compound & symmetry & functional & effective hole mass [mₑ] \\
\hline
MgLiP & F-43m, no. 216 & ML-r2SCAN & 0.74 \\